Values estimated by a neural network for real and hypothetical materials:

Q: What does ML-r²SCAN+rVV10 give for FeI₂ (2L) (remark: this method failed a lab check)?
A: The ideal work of separation is 0.216 J m⁻².

Task: estimate the ML-r²SCAN+rVV10 result for AgTe (2L) (remark: this method failed a lab check).
Answer: ideal work of separation 0.366 J m⁻²

Task: estimate the ML-r²SCAN+rVV10 result for CaSe₂ (2L) (remark: this method failed a lab check).
Answer: ideal work of separation 0.307 J m⁻²

Task: estimate the ML-r²SCAN+rVV10 result for bilayer NaInI4O12 (remark: this method failed a lab check).
Answer: ideal work of separation 0.756 J m⁻²